Output of a DFT surrogate for real and hypothetical materials.

With ML-r2SCAN, we obtain for Zr4CoNiAs2 in Pm, No. 6 a logarithmic volume derivative of the magnetic moment of 4.78.
With ML-r2SCAN, we obtain for YFeIn5 in P4/mmm, No. 123 a logarithmic volume derivative of the magnetic moment of 0.90.
Calculations on K2CeNp2S6 in C2/m, No. 12 with ML-r2SCAN+rVV10 and r2SCAN yield a frequency of the strongest IR mode of 189 cm^-1.
Calculations on V8Cr6GaIr in P6/mmm, No. 191 with ML-vdW-DF3-opt2 yield a N(EF) of 0.83 per eV per atom.
Calculations on GdY3Mo3O15 in P-1, No. 2 with ML-r2SCAN yield a magnetisation μ0M of 0.004 T.
With ML-r2SCAN, we obtain for RaHf6FeSbO9 in Cc, No. 9 a volume of 14.8 A^3/atom.
Calculations on Zr3Ir2Ge4 in C2/m with ML-r2SCAN yield an interband contribution to ε2 at 3 eV of 16.9.
Calculations on Rb3K3CaBr8 in R-3m, No. 166 with ML-HSE06 yield a bandgap calculated with spin–orbit coupling (SOC) of 5.44 eV.